Output of a DFT surrogate for known or invented materials.

ML-r2SCAN+rVV10 with HSE06 band edges gives a tellurium vacancy in monoclinic CdLi2Se2SnTe2 (space group C2) (at the allowed chemical potentials that minimize its formation energy) (remark: further charges may be stable) a defect formation energy at the valence band maximum (q = +2) of 0.70 eV. ML-r2SCAN with HSE06 band edges gives a nickel dopant on a zirconium site in orthorhombic CaO8TeZr2 (space group Cmmm) (at the allowed chemical potentials that minimize its formation energy) (remark: further charges may be stable) a defect formation energy at the valence band maximum (q = +2) of 1.22 eV. ML-r2SCAN with HSE06 band edges gives a vanadium dopant on a copper site in monoclinic CuP3Si2 (space group Cc) (at the allowed chemical potentials that minimize its formation energy) (remark: further charges may be stable) a defect formation energy at the valence band maximum (q = +2) of 1.40 eV. ML-r2SCAN+rVV10 with HSE06 band edges gives a lead dopant on a bismuth site in monoclinic BiIn3Se4 (space group Cc) (at the allowed chemical potentials that minimize its formation energy) (remark: further charges may be stable) a defect formation energy at the valence band maximum (q = +2) of -0.33 eV. ML-r2SCAN+rVV10 with HSE06 band edges predicts that a samarium dopant on a vanadium site in tetragonal AsO5V (space group P4/n) (at the allowed chemical potentials that minimize its formation energy) (remark: further charges may be stable) has a defect formation energy at the valence band maximum (q = +2) of 2.85 eV. ML-r2SCAN+rVV10 with HSE06 band edges gives a barium vacancy in monoclinic Ba2Se2SiTe2 (space group P2_1/m) (at the allowed chemical potentials that minimize its formation energy) (remark: further charges may be stable) a defect formation energy at the valence band maximum (q = +2) of 1.80 eV. ML-r2SCAN with HSE06 band edges predicts that a sulfur vacancy in tetragonal Al2S4Zn (space group I-4) (at the allowed chemical potentials that minimize its formation energy) (remark: further charges may be stable) has a defect formation energy at the valence band maximum (q = +2) of -1.70 eV. ML-r2SCAN with HSE06 band edges predicts that a europium vacancy in monoclinic Ca3Eu2H18PtRu2 (space group P2/m) (at the allowed chemical potentials that minimize its formation energy) (remark: further charges may be stable) has a defect formation energy at the valence band maximum (q = +2) of 1.51 eV. ML-r2SCAN with HSE06 band edges predicts that the oxygen self-interstitial in monoclinic O9S2Zn3 (space group P2_1/m) (at the allowed chemical potentials that minimize its formation energy) (remark: further charges may be stable) has a defect formation energy at the valence band maximum (q = +2) of 2.11 eV. ML-r2SCAN+rVV10 with HSE06 band edges gives a cobalt dopant on a molybdenum site in hexagonal MoTe2 (space group P6_3/mmc) (at the allowed chemical potentials that minimize its formation energy) (remark: further charges may be stable) a defect formation energy at the valence band maximum (q = +2) of 1.58 eV. ML-r2SCAN with HSE06 band edges predicts that an oxygen dopant on a sulfur site in cubic CdS (space group F-43m) (at the allowed chemical potentials that minimize its formation energy) (remark: further charges may be stable) has a defect formation energy at the valence band maximum (q = +2) of 1.21 eV. ML-r2SCAN with HSE06 band edges predicts that a nitrogen-on-aluminum antisite in monoclinic ordered Ga0.875Al0.125N (space group Cm) (at the allowed chemical potentials that minimize its formation energy) (remark: further charges may be stable) has a defect formation energy at the valence band maximum (q = +2) of 6.14 eV. ML-r2SCAN with HSE06 band edges predicts that a nickel dopant on a zinc site in orthorhombic C5N4P4Si2Zn2 (space group Pna2_1) (at the allowed chemical potentials that minimize its formation energy) (remark: further charges may be stable) has a defect formation energy at the valence band maximum (q = +2) of 1.42 eV. ML-r2SCAN with HSE06 band edges predicts that a zinc-on-holmium antisite in orthorhombic Ho2S4Zn (space group Pnma) (at the allowed chemical potentials that minimize its formation energy) (remark: further charges may be stable) has a defect formation energy at the valence band maximum (q = +2) of 0.96 eV. ML-r2SCAN with HSE06 band edges gives the oxygen self-interstitial in orthorhombic GeO4Sr2 (space group Fddd) (at the allowed chemical potentials that minimize its formation energy) (remark: further charges may be stable) a defect formation energy at the valence band maximum (q = +2) of 1.07 eV. ML-r2SCAN+rVV10 with HSE06 band edges predicts that interstitial Se in Ir2Se3 (space group P21/c) (in the growth that favours it most) (remark: further charges may be stable) has a defect formation energy at the valence band maximum (q = +2) of 3.97 eV. ML-r2SCAN with HSE06 band edges predicts that a silicon vacancy in monoclinic CdS2Se2SiTl2 (space group C2) (at the allowed chemical potentials that minimize its formation energy) (remark: further charges may be stable) has a defect formation energy at the valence band maximum (q = +2) of 0.80 eV. ML-r2SCAN with HSE06 band edges predicts that a boron vacancy in rhombohedral B6Mg7O18Zr (space group R-3) (at the allowed chemical potentials that minimize its formation energy) (remark: further charges may be stable) has a defect formation energy at the valence band maximum (q = +2) of 1.66 eV. ML-r2SCAN with HSE06 band edges gives Al on Ti's site in TiO2 (space group C2/m) (in the growth that favours it most) (remark: further charges may be stable) a defect formation energy at the valence band maximum (q = +2) of -0.51 eV. ML-r2SCAN with HSE06 band edges gives a holmium vacancy in orthorhombic Ho2S3 (space group Pnma) (at the allowed chemical potentials that minimize its formation energy) (remark: further charges may be stable) a defect formation energy at the valence band maximum (q = +2) of 1.80 eV. ML-r2SCAN with HSE06 band edges predicts that a nitrogen dopant on an oxygen site in tetragonal Bi2BrO4Sc (space group P4/mmm) (at the allowed chemical potentials that minimize its formation energy) (remark: further charges may be stable) has a defect formation energy at the valence band maximum (q = +2) of 1.63 eV. ML-r2SCAN with HSE06 band edges predicts that an oxygen vacancy in tetragonal Ni2O8PbV2 (space group I4_1cd) (at the allowed chemical potentials that minimize its formation energy) (remark: further charges may be stable) has a defect formation energy at the valence band maximum (q = +2) of -2.85 eV. ML-r2SCAN+rVV10 with HSE06 band edges predicts that a silver dopant on a mercury site in trigonal HgS (space group P3_221) (at the allowed chemical potentials that minimize its formation energy) (remark: further charges may be stable) has a defect formation energy at the valence band maximum (q = +2) of 0.42 eV. ML-r2SCAN+rVV10 with HSE06 band edges predicts that a gallium-on-sulfur antisite in rhombohedral Ga2MgS4 (space group R-3m) (at the allowed chemical potentials that minimize its formation energy) (remark: further charges may be stable) has a defect formation energy at the valence band maximum (q = +2) of 0.27 eV. ML-r2SCAN with HSE06 band edges gives an aluminum-on-nitrogen antisite in hexagonal Al2N3Sc (space group P6_3mc) (at the allowed chemical potentials that minimize its formation energy) (remark: further charges may be stable) a defect formation energy at the valence band maximum (q = +2) of 0.45 eV. ML-r2SCAN with HSE06 band edges gives a tin dopant on a magnesium site in monoclinic ordered Mg0.75Zn0.25O (space group Cm) (at the allowed chemical potentials that minimize its formation energy) (remark: further charges may be stable) a defect formation energy at the valence band maximum (q = +2) of -3.98 eV. ML-r2SCAN+rVV10 with HSE06 band edges predicts that Se vacancy in CdBeSe2 (space group I-42d) (in the growth that favours it most) (remark: further charges may be stable) has a defect formation energy at the valence band maximum (q = +2) of -0.60 eV. ML-r2SCAN with HSE06 band edges predicts that a germanium-on-titanium antisite in monoclinic Ge2O6Ti (space group C2/c) (at the allowed chemical potentials that minimize its formation energy) (remark: further charges may be stable) has a defect formation energy at the valence band maximum (q = +2) of -1.05 eV. ML-r2SCAN with HSE06 band edges gives a magnesium vacancy in monoclinic GeMg2O4 (space group C2/m) (at the allowed chemical potentials that minimize its formation energy) (remark: further charges may be stable) a defect formation energy at the valence band maximum (q = +2) of 2.69 eV. ML-r2SCAN with HSE06 band edges predicts that an indium vacancy in trigonal Cs3F9In2 (space group P-3m1) (at the allowed chemical potentials that minimize its formation energy) (remark: further charges may be stable) has a defect formation energy at the valence band maximum (q = +2) of 2.56 eV. ML-r2SCAN with HSE06 band edges predicts that a lithium dopant on a calcium site in cubic CaS (space group Fm-3m) (at the allowed chemical potentials that minimize its formation energy) (remark: further charges may be stable) has a defect formation energy at the valence band maximum (q = +2) of 1.36 eV. ML-r2SCAN with HSE06 band edges gives interstitial O in Zr3Ti3SiGeO16 (space group P-1) (in the growth that favours it most) (remark: further charges may be stable) a defect formation energy at the valence band maximum (q = +2) of 0.85 eV.